Task: estimate the ML-r2SCAN+rVV10 result for triclinic H20C23BrN5O2 in P-1, triclinic.
Answer: K_0 12.7 GPa